{"formula": "P₂Te₂O₉", "sg": "Cc", "case": "strontium substituting for oxygen (Sr_{O}), optimal growth conditions for forming the defect", "xc": "ML-r2SCAN with HSE06 band edges", "remark": "further charges may be stable", "formation energy with Fermi level in mid gap [eV]": 3.77}
{"formula": "Ce3UMn4Se16", "sg": "Amm2", "xc": "ML-r2SCAN+rVV10", "formation energy [eV/atom]": -1.20}
{"formula": "Ti₆C₂O", "sg": "C2/m", "xc": "ML-r²SCAN", "predicted band gap [eV]": 0.00}
{"formula": "Rh₄MnCr₃", "sg": "I4/mmm", "xc": "ML-r²SCAN", "shear modulus [GPa]": 102}
{"formula": "4H-SiC/a-Nb₀.₆Hf₀.₄O₁.₆₇N₀.₄₂ interface", "xc": "ML-r2SCAN with hybrid band edges", "remark": "a learned potential made the glass; this method failed a lab check", "electron barrier [eV]": -0.58}
{"formula": "amorphous In91Mg9 oxide", "xc": "ML-r²SCAN", "remark": "a learned potential made the glass", "static dielectric constant": 15.6}
{"formula": "Mg3Mn2V7I24", "sg": "Cmc21", "xc": "ML-r2SCAN+U+rVV10", "remark": "without LO-TO splitting", "highest zone-center phonon [cm-1]": 265}
{"formula": "Ho2Ni12Ge7", "sg": "P-6", "xc": "ML-r²SCAN", "formation energy [eV/atom]": -0.46}
{"formula": "neodymium aluminate", "sg": "C2/m", "xc": "ML-HSE", "remark": "4f levels left out", "predicted band gap [eV]": 5.51}
{"formula": "junction between InP and In₀.₂₅Ga₀.₇₅As₀.₂₅P₀.₂₅Sb₀.₅ on a (001) AlAs₀.₅Sb₀.₅ substrate", "xc": "ML-HSE06 + spin-orbit coupling", "remark": "this method failed a lab check", "hole barrier from the first layer into the second [eV]": -0.77}
{"formula": "CaCo2Ge2", "sg": "I4/mmm", "xc": "ML-GGA-PBEsol", "formation energy [eV/atom]": -0.53}
{"formula": "W (110) on wolframite-structured InTaO₄ (010)", "xc": "ML-r2SCAN+rVV10 with HSE06 band edges", "electron barrier [eV]": 1.16}